Neural-network predictions for materials that may not exist (not calculations)

ML-r²SCAN+rVV10 with HSE06 band edges predicts that Ag2BaSnSe4 (010) [I222]/GaAs (111)B [F-43m], coincidence cell 2 has a valence band offset E_v(Ag2BaSnSe4) − E_v(GaAs) of 0.4 eV. ML-r²SCAN with HSE06 band edges gives a lithium atom occupying a zinc lattice site in V2Zn4O9 in #4 (remark: further charges may be stable) a (0/−) thermodynamic transition level above the valence band edge of 0.8 eV. ML-DFT (r2SCAN) predicts that a dilute Si dopant in face-centered cubic Au has a ΔH_sol (elemental solute reference) of 1.0 eV. ML-r²SCAN+rVV10 with HSE06 band edges gives F-43m SiGe(110) on I41/a CaMoO4(001) a valence band offset E_v(SiGe) − E_v(CaMoO4) of 4.2 eV.